Estimated by a model fitted to DFT

crystal, space group, case, functional, remark, transition level ε(0/−1) measured from the VBM [eV]
hexagonal La₂O₃, P3̄m1, Mo–Zn defect pair (Mo_{La}–Zn_{La}), ML-predicted HSE06 hybrid DFT, shallow levels aren't counted, 4.03